Estimates, from a fitted model

For each compound: ML-estimated melting point [K]; ML-estimated Debye characteristic temperature [kelvin]; ML-estimated bulk modulus [gigapascals]; ML-estimated atomic volume [Å³]; ML-estimated thermal conductivity [W/(m K)]
CoCd3As3 is 982 220 66 21.5 1.67
GaTi5 is 1631 410 110 16.79 7.7
Rb3EuI6 is 839 99 11 48.6 0.74
Ba4H4Rh is 884 170 21 25.3 1.71
EuPbSiO4 is 1565 320 72 15.34 2.25
GaCuP2S6 (P-31c, #163) is 879 240 36 19.88 2.30
SnB2 is 1383 510 130 12.39 60
SbF5 (antimony(V) fluoride) is 374 230 14 15.06 2.57